Estimates, from a fitted model

Columns: ML-estimated band gap E_g [eV]; ML-estimated highest phonon frequency [cm⁻¹]; ML-estimated atomic volume [Å^3]
K0.2Na0.8TaO3 is 3.80 890 12.31
BiNb0.95Ta0.05Se4 [P-1] is 0.73 290 25.4
CaLa2MnCd6Sb8 is 0.17 190 28.2
BaLi4(BO3)2 is 6.37 1300 10.71
Cs2PtAs2S6 is 1.69 420 28.3
SrS0.98Cr0.02O4 is 5.75 1200 12.90
TlHgPS3 is 2.37 560 24.9
Ba(GaTe2)2 is 1.41 230 34.6
Ge3As2 is 0.78 250 21.4
SrH0.75F1.25 is 6.22 760 15.93
Rb0.98Tl0.02Br3 is 2.09 220 35.4
GdY2Si2HO8 is 6.47 1500 11.96
Cd0.08Hg0.92Te is 0.16 150 33.6
NdFe0.8Co0.2O3 is 1.82 660 11.78
Eu3FO4 is 3.10 480 14.51
Mn3Ba2O8 is 1.72 680 13.26
BaCu2Ge0.42Sn0.58Se4 is 1.61 270 25.7
Ba0.8Sr0.2O is 4.11 270 20.2
Yb2Eu2SiP4O18 is 3.70 1100 11.90
Cs3N is 1.02 280 43.8
Y3Fe5S4.8O7.2 is 0.99 620 15.64
TlEuPO4 is 2.55 980 15.89
Mn2Zn4Si3As8 is 1.14 400 21.0
S4N3Cl5O is 3.03 1300 22.2